Ba2Ti3O8 [P-1], at 300 K / ML-r2SCAN+U / median phonon group velocity (heat-carrying modes): 2.62 km/s